Surrogate-model predictions for real and hypothetical materials (not calculations):

Calculations on a-(In<sub>2</sub>O<sub>3</sub>)<sub>0.25</sub>(SnO<sub>2</sub>)<sub>0.362</sub>(WO<sub>3</sub>)<sub>0.225</sub>(MgO)<sub>0.163</sub> with ML-r2SCAN+rVV10 (remark: a learned potential made the glass) yield a mass density (ρ) of 6.54 g/cm3.
With ML-r2SCAN+rVV10 with HSE06 band edges, we obtain for Pd(111) deposited on CdF<sub>2</sub>(110) (fluorite structure) an electron injection barrier of 1.44 eV.
Calculations on ScZn4Sn4Ge2 in I-42m with ML-r²SCAN yield a plasma frequency of 3.73 eV.
With ML-r²SCAN, we obtain for Mn<sub>3</sub>CdCu<sub>2</sub>Se<sub>5</sub> in C2/m an electronic contribution to the dielectric constant of 9.8.
Calculations on the cubic SiGe(110)/cubic ScAuSn(110) heterojunction with ML-r2SCAN+rVV10 with HSE06 band edges yield a valence band offset E<sub>v</sub>(SiGe) − E<sub>v</sub>(ScAuSn) of -0.32 eV.
Calculations on a-ZrO<sub>2</sub> covered by NW with ML-r²SCAN (remark: a learned potential made the glass) yield a work of separation with slabs frozen at the interface geometry of 2.52 J m⁻².
Calculations on RbBa<sub>2</sub>Sr<sub>2</sub>CuO<sub>7</sub> in P2<sub>1</sub>/c with ML-r2SCAN+U yield a shear modulus G of 34.0 GPa.
With ML-r²SCAN, we obtain for Ta<sub>3</sub>Sb(AsO<sub>4</sub>)<sub>6</sub> in F-43m an effective mass of electrons of 2.05 m_e.
With ML-HSE, we obtain for a-Si<sub>0.53</sub>Al<sub>0.36</sub>Ta<sub>0.11</sub>O<sub>1.16</sub>N<sub>0.47</sub> (remark: a learned potential made the glass) an estimated E<sub>gap</sub> (incl. tail states) of 3.94 eV.
With ML-r²SCAN, we obtain for ScTiZr in Amm2 a shear modulus G of 40.4 GPa.
With ML-r²SCAN, we obtain for Zn<sub>2</sub>In<sub>4</sub>Sn<sub>2</sub>B<sub>6</sub>P<sub>9</sub> in I-42m an incompressibility of 92 GPa.
Calculations on C<sub>P</sub> in Cu<sub>4</sub>SnP<sub>10</sub> in R3m (in the growth that favours it most) with ML-r2SCAN with HSE06 band edges (remark: further charges may be stable) yield a formation energy (E<sub>F</sub> = E<sub>g</sub>/2) of 2.12 eV.
With ML-PBEsol with spin–orbit coupling, we obtain for ScTiAl<sub>2</sub> in P4/mmm an intrinsic resistivity at 300 K of 25.0 μΩ·cm.
With ML-r²SCAN, we obtain for LiNbB<sub>4</sub> in Immm an intrinsic resistivity at 300 K of 11.5 μΩ·cm.
Calculations on the (110) face of TiV<sub>2</sub>Tc<sub>2</sub> in P4/mmm with ML-r²SCAN yield a workfunction of 4.62 eV.
Calculations on TeH<sub>5</sub>CS<sub>2</sub>N<sub>3</sub>O<sub>4</sub> in Pccm with ML-r2SCAN+rVV10 yield an estimated bandgap energy of 3.20 eV.
With ML-r2SCAN+rVV10, we obtain for Na(110) deposited on PtCoO<sub>2</sub>(11−20) (delafossite structure) (remark: this method failed a lab check) a work of separation W<sub>sep</sub> of 2.00 J m⁻².
Calculations on ZrS<sub>3</sub> monolayer/PdBi<sub>2</sub> with ML-r2SCAN+rVV10 with HSE06 band edges (remark: this method failed a lab check) yield an electron injection barrier of 0.06 eV.
Calculations on a-ZrO<sub>2</sub>–HfO<sub>2</sub>–SiO<sub>2</sub> (81 mol% ZrO<sub>2</sub>, 16 mol% HfO<sub>2</sub>, 3 mol% SiO<sub>2</sub>) with ML-r²SCAN (remark: a learned potential made the glass) yield a zero-frequency dielectric constant of 22.7.
Calculations on LaPdAu in P-62m with ML-r2SCAN+rVV10 yield an estimated bandgap energy of 0.00 eV.
Calculations on C dissolved in Mo at 750 K with ML-r²SCAN yield a grain boundary segregation free energy of -2.23 eV.
With ML-r²SCAN, we obtain for Ge<sub>40</sub>C<sub>39</sub> in I-4 a shear modulus G of 160 GPa.
With ML-r²SCAN, we obtain for Sc<sub>3</sub>RuC<sub>4</sub> on Ga<sub>2</sub>AsSb(110) an interface energy E<sub>int</sub> of -0.05 J m⁻².
With ML-HSE, we obtain for Y<sub>2</sub>Al<sub>4</sub>CuPt<sub>3</sub> in C2 an estimated bandgap energy of 0.00 eV.
With ML-r²SCAN, we obtain for Cs<sub>4</sub>CuGaTe<sub>4</sub> in I-4 a mean linear CTE at 300 K of 25.4 10⁻⁶/K.
Calculations on the GeSn (Sn content 9.375%)–SiGe (Ge content 81.25%) heterointerface (substrate: Ge(110)) with ML-HSE06 with spin–orbit coupling (remark: this method failed a lab check) yield a conduction band offset E<sub>c</sub>(Si<sub>0.1875</sub>Ge<sub>0.8125</sub>) − E<sub>c</sub>(Ge<sub>0.90625</sub>Sn<sub>0.09375</sub>) of 0.13 eV.
With ML-r²SCAN, we obtain for the Al_Ge + Ge_Al antisite pair in Li<sub>4</sub>Al<sub>3</sub>Ge<sub>3</sub>O<sub>12</sub>I sodalite (charge: 0) a site-exchange energy for two neighboring atoms of 0.80 eV.
Calculations on CrV<sub>2</sub>AlC<sub>2</sub> in P6<sub>3</sub>/mmc with ML-r²SCAN yield an incompressibility of 196 GPa.
Calculations on WIr<sub>3</sub> on InAlP<sub>2</sub>(001) with ML-r2SCAN with HSE06 band edges (remark: this method failed a lab check) yield an electron injection barrier of 1.07 eV.
With ML-r²SCAN, we obtain for NiPtMg<sub>3</sub> in C2/c a formation energy from the elements of -0.46 eV per atom.
Calculations on Ba<sub>3</sub>SnTe<sub>2</sub>H<sub>2</sub>O<sub>11</sub> in P2<sub>1</sub>/c with ML-r²SCAN yield a static dielectric constant κ of 13.4.
Calculations on the AlAsSb (Sb content 81.25%)–Al<sub>0.4375</sub>Ga<sub>0.5625</sub>As<sub>0.0625</sub>Sb<sub>0.9375</sub> heterointerface (substrate: GaSb(110)) with ML-HSE06 with spin–orbit coupling (remark: this method failed a lab check) yield a conduction band offset E<sub>c</sub>(Al<sub>0.4375</sub>Ga<sub>0.5625</sub>As<sub>0.0625</sub>Sb<sub>0.9375</sub>) − E<sub>c</sub>(AlAs<sub>0.1875</sub>Sb<sub>0.8125</sub>) of -0.09 eV.